Estimated by a model fitted to DFT

compound; symmetry; system; functional; remark; result
4H-SiC; -; single S atom replacing Si adjacent to an extra Co atom between lattice sites; ML-estimated HSE06; -; pair binding energy at total charge -1 1.27 eV
alpha-quartz SiO2; -; nearest-neighbor pair of interstitial Cu and a V_O vacancy; ML-predicted HSE06; -; pair binding energy at total charge +1 0.85 eV
monoclinic HfO2; -; Sr substituting for Hf and As on the Hf sublattice side by side; estimated HSE06; shallow levels aren't counted; energy of the -3/-5 transition above the valence band top 5.3 eV
diamond cubic Si; Fd-3m; nearest-neighbour configuration of the Cu interstitial and one Na atom in an interstitial position; ML-HSE06; shallow levels aren't counted; +1/0 level relative to the VBM 0.95 eV